Machine-learning estimates, not calculations

Calculations on hcp Os(10-10) covered by orthorhombic SrNbO₃(010) with ML-r²SCAN+rVV10 yield a work of separation (WoS) of 3.58 J/m2.
Calculations on Pm-3m TmAu(111) on Ibam V6Si5(110) with ML-r²SCAN+rVV10 yield a work of separation (WoS) of 2.95 J/m2.
With ML-r²SCAN+rVV10, we obtain for cubic Lu₂O₃(110) covered by cubic Fe(110) (remark: this method failed a lab check: work of separation) a work of separation (WoS) of 1.26 J/m2.
With ML-r²SCAN+rVV10, we obtain for fluorite ThO₂(111) covered by cubic LaH₂(110) (remark: this method failed a lab check: work of separation) a work of separation (WoS) of 0.78 J/m2.
Calculations on trigonal Ti₆O(0001) covered by orthorhombic Fe₃C(010) with ML-r²SCAN+rVV10 yield a work of separation (WoS) of 4.71 J/m2.
Calculations on α-Ti₃AlC₂(0001) covered by cubic Pd₃Sn(110) with ML-r²SCAN+rVV10 yield a work of separation (WoS) of 4.34 J/m2.
With ML-r²SCAN+rVV10, we obtain for the interface between Al(001) and CaO(110) (remark: this method failed a lab check: a work of adhesion's change between two substrates) an interfacial cleavage energy of 1.82 J/m2.
Calculations on the interface between Cr(110) and CoSi₂(110) with ML-r²SCAN+rVV10 (remark: this method has passed no lab check, and failed one on pairs that react) yield an interfacial cleavage energy of 4.07 J/m2.
Calculations on A15 Nb₃Au(110) covered by fcc Au(111) with ML-r²SCAN+rVV10 yield a work of separation (WoS) of 3.9 J/m2.
With ML-r²SCAN+rVV10, we obtain for P-6m2 NbN(10-10) on P-3m1 MgAl2C2(0001) (remark: this method failed a lab check: work of separation) a work of separation (WoS) of 1.82 J/m2.
With ML-r²SCAN+rVV10, we obtain for the interface between Y(0001) and WSi-terminated W₅Si₃(110) (remark: this method has passed no lab check, and failed one on pairs that react) an interfacial cleavage energy of 3.56 J/m2.
Calculations on orthorhombic YFeO₃(001) covered by fcc Pt(110) with ML-r²SCAN+rVV10 (remark: this method failed a lab check: work of separation) yield a work of separation (WoS) of 2.35 J/m2.
Calculations on I-42d ZnSiAs2(100) on Fd-3m Si(100) with ML-r²SCAN+rVV10 yield a work of separation (WoS) of 1.61 J/m2.
Calculations on cubic LiBr(110) covered by CsCl-type TlCl(110) with ML-r²SCAN+rVV10 yield a work of separation (WoS) of 0.61 J/m2.
Calculations on the interface between Ni(111) and Sc-terminated ScB₂(11−21) with ML-r²SCAN+rVV10 (remark: this method has passed no lab check, and failed one on pairs that react) yield an interfacial cleavage energy of 3.1 J/m2.
Calculations on cubic Co₂MnSi(111) covered by cubic YPd₃(100) with ML-r²SCAN+rVV10 yield a work of separation (WoS) of 3.73 J/m2.
Calculations on hexagonal PtSb(10-11) covered by α-Pt₂Si(101) with ML-r²SCAN+rVV10 yield a work of separation (WoS) of 2.48 J/m2.
Calculations on P-3m1 TiTe2(0001) on P63/mmc NiAs(10-10) with ML-r²SCAN+rVV10 yield a work of separation (WoS) of 0.37 J/m2.
With ML-r²SCAN+rVV10, we obtain for Pm-3m HfIr3(111) on Fm-3m K2SiF6(111) (remark: this method failed a lab check: work of separation) a work of separation (WoS) of 0.6 J/m2.
With ML-r²SCAN+rVV10, we obtain for cubic ErSb(100) covered by CsCl-type NdCd(100) a work of separation (WoS) of 1.73 J/m2.
Calculations on ferroelectric orthorhombic HfO₂(210) covered by hexagonal WC(11-20) with ML-r²SCAN+rVV10 (remark: this method failed a lab check: work of separation) yield a work of separation (WoS) of 2.47 J/m2.
With ML-r²SCAN+rVV10, we obtain for Pm-3n Mo3Ga(100) on R-3c Al2O3(01-12) (remark: this method failed a lab check: work of separation) a work of separation (WoS) of 1.96 J/m2.
With ML-r²SCAN+rVV10, we obtain for Fd-3m NdPt2(110) on R-3c LaAlO3(10-14) (remark: this method failed a lab check: work of separation) a work of separation (WoS) of 2.14 J/m2.
Calculations on cubic Tl₂PtCl₆(111) covered by fcc Co(111) with ML-r²SCAN+rVV10 (remark: this method failed a lab check: work of separation) yield a work of separation (WoS) of 1.35 J/m2.